Calculated results with some random noise added

| formula | system | method | remark | result |
|---|---|---|---|---|
| Si | interstitial vanadium diffusion, charge state 0, unpaired electrons: 1 | approximate HSE06 | If the spin changes on the way, to 5 unpaired electrons, the barrier in r2SCAN could be as low as 1.18 eV; In HSE06 the form with 5 unpaired electrons is 0.09 eV lower, and its own barrier is 1.00 eV; If the spin changes on the way, to 3 unpaired electrons, the barrier in r2SCAN could be as low as 1.38 eV; If the spin changes on the way, to 3 unpaired electrons, the barrier in HSE06 could be as low as 1.12 eV | Em (3D) 1.28 eV |
| monoclinic HfO2 | N on O's site next to Ti on Hf's site | approximate HSE06 | - | binding energy (positive if they attract) (N_O(+2) + Ti_Hf(0) → N_O–Ti_Hf(+2)) 0.84 eV |